Values estimated by a neural network for possibly hypothetical materials (not calculations)

formula, symmetry, system, functional, defect formation energy E_form of a closely spaced antisite pair [eV]
SrPd5Ni2 intermetallic, No. 71, "paired Ni-on-Pd and Pd-on-Ni antisites, charge: 0", ML-r²SCAN, 0.09
platinum antimonide (Pt3Sb), No. 62, "paired Pt-on-Sb and Sb-on-Pt antisites, charge: 0", ML-r²SCAN, 1.79
higher manganese silicide Mn4Si7, -, "paired Mn-on-Si and Si-on-Mn antisites, charge: 0", ML-r²SCAN, 3.83
BaY2S4, Pnma, "Ba and Y on each other's sites, charge: 0", ML-r²SCAN+rVV10, 2.21
Mg2Si2As3P, No. 5, "paired Si-on-P and P-on-Si antisites, charge: 0", ML-r²SCAN, 2.15
Mn2Zn3 intermetallic, No. 213, "paired Zn-on-Mn and Mn-on-Zn antisites, charge: 0", ML-r²SCAN, 0.19
Mg3Cr2In18 intermetallic, No. 63, "paired In-on-Mg and Mg-on-In antisites, charge: 0", ML-r²SCAN, 0.16
Ti4BBi2, I4/m, "Ti and Bi on each other's sites, charge: 0", ML-r²SCAN, 3.53
gadolinium scandium lead oxide (Gd2ScPbO), No. 123, "paired Pb-on-Sc and Sc-on-Pb antisites, charge: 0", ML-r²SCAN, 3.04
zinc vanadium oxide (Zn2V3O8), No. 12, "paired V-on-Zn and Zn-on-V antisites, charge: 0", ML-r²SCAN+U, 0.99
In6PtRh, Pm-3m, "In and Pt on each other's sites, charge: 0", ML-r²SCAN, 1.54
NiGaAlO4, Imma, "Ni and Ga on each other's sites, charge: 0", ML-r²SCAN+U, 0.55
TiCo3, I4/mmm, "Co and Ti on each other's sites, charge: 0", ML-r²SCAN, 0.48
barium thorium sulfide (BaThS3), No. 63, "paired Th-on-Ba and Ba-on-Th antisites, charge: 0", ML-r²SCAN+rVV10, 1.66
Pb2S3, R-3m, "S and Pb on each other's sites, charge: 0", ML-r²SCAN, 2.06
gallium titanium oxide (GaTi3O8), No. 12, "paired Ti-on-Ga and Ga-on-Ti antisites, charge: 0", ML-r²SCAN+U, -0.28